At the ML-r2SCAN level, intermetallic Tb6Mg27In4Au6 (#9) shows a daylight transmission at 10 nm thickness of 22 %. According to ML-r2SCAN, Pd2ZnSi2 (palladium zinc silicide) (#12) has a daylight transmission at 10 nm thickness of 22 %. According to ML-r2SCAN, intermetallic NiPtBi2 (#164) has a daylight transmission at 10 nm thickness of 23 %. According to ML-r2SCAN, AlTi6O3 (aluminum titanium oxide) (#107) has a daylight transmission at 10 nm thickness of 23 %. At the ML-r2SCAN level, Ca2Mg6Ti3Ir9 (P21/m) shows a daylight transmission at 10 nm thickness of 23 %. According to ML-r2SCAN, La14Gd9Ga28CoAg7Sn21 (#156) has a daylight transmission at 10 nm thickness of 19 %. According to ML-r2SCAN, Nb3Cr (Fm-3m) has a daylight transmission at 10 nm thickness of 16 %. At the ML-r2SCAN level, intermetallic SrZnIn (#12) shows a daylight transmission at 10 nm thickness of 24 %. According to ML-r2SCAN, CoAg2Ga4 (Imm2) has a daylight transmission at 10 nm thickness of 17 %. According to ML-r2SCAN, intermetallic Ti2Ni2Rh (#127) has a daylight transmission at 10 nm thickness of 16 %. At the ML-r2SCAN level, intermetallic Ba2AgSn6 (#164) shows a daylight transmission at 10 nm thickness of 22 %. According to ML-r2SCAN, Sc2WInC (scandium tungsten indium carbide) (#123) has a daylight transmission at 10 nm thickness of 25 %. According to ML-r2SCAN, LaNi2Ge3 (lanthanum nickel germanide) (#139) has a daylight transmission at 10 nm thickness of 32 %. At the ML-r2SCAN level, BiSb3P8Pd32 (P31m) shows a daylight transmission at 10 nm thickness of 26 %. According to ML-r2SCAN, Ba3Rh2Nb2 (Immm) has a daylight transmission at 10 nm thickness of 26 %. According to ML-r2SCAN, Sc4NbC3P2 (#166) has a daylight transmission at 10 nm thickness of 32 %. At the ML-r2SCAN level, Cr2Be7ZnAl2 (R3m) shows a daylight transmission at 10 nm thickness of 19 %. At the ML-r2SCAN level, intermetallic Nb2V3Ca (#194) shows a daylight transmission at 10 nm thickness of 18 %. At the ML-r2SCAN level, La6MgZr2VNi11 (#123) shows a daylight transmission at 10 nm thickness of 24 %. According to ML-r2SCAN, intermetallic Mn4NbV7Cu4 (#109) has a daylight transmission at 10 nm thickness of 18 %. According to ML-r2SCAN, SrCa2Al (Cmcm) has a daylight transmission at 10 nm thickness of 44 %. At the ML-r2SCAN level, Fe4Si6Mo2Rh9 (#164) shows a daylight transmission at 10 nm thickness of 18 %. According to ML-r2SCAN+rVV10, Ca2CuP2 (calcium copper phosphide) (#12) has a daylight transmission at 10 nm thickness of 34 %. According to ML-r2SCAN, NbPt3Si (niobium platinum silicide) (#129) has a daylight transmission at 10 nm thickness of 19 %. At the ML-r2SCAN level, Sn3CuIn (C2/m) shows a daylight transmission at 10 nm thickness of 14 %. According to ML-r2SCAN, intermetallic MoNiSn2 (#59) has a daylight transmission at 10 nm thickness of 22 %. At the ML-r2SCAN level, intermetallic BaRh2Zn5 (#71) shows a daylight transmission at 10 nm thickness of 31 %. According to ML-r2SCAN, Sc2Mn5Ni4MoPd (F-43m) has a daylight transmission at 10 nm thickness of 20 %. At the ML-r2SCAN level, intermetallic SrPd2GaIn (#129) shows a daylight transmission at 10 nm thickness of 43 %. At the ML-r2SCAN level, URhGa4 (Pmma) shows a daylight transmission at 10 nm thickness of 17 %. According to ML-r2SCAN, intermetallic Ti3IrPt2In3 (#189) has a daylight transmission at 10 nm thickness of 19 %. At the ML-r2SCAN level, Zn8GaSb2 (zinc gallium antimonide) (#12) shows a daylight transmission at 10 nm thickness of 12 %.